Task: estimate the ML-r²SCAN result for Sn2IrO6 (space group Pnnm, orthorhombic).
Answer: spectral reflectance R(λ) at 633 nm 15.3 %

Task: estimate the ML-r²SCAN result for YAl2Si2 (space group I4/mmm).
Answer: spectral reflectance R(λ) at 633 nm 58.2 %

Q: What does ML-r²SCAN give for Ca2LaMg9 (space group R-3m, rhombohedral)?
A: The spectral reflectance R(λ) at 633 nm is 70.1 %.

Task: estimate the ML-r²SCAN result for NbAl2 (space group Fd-3m, cubic).
Answer: spectral reflectance R(λ) at 633 nm 52.8 %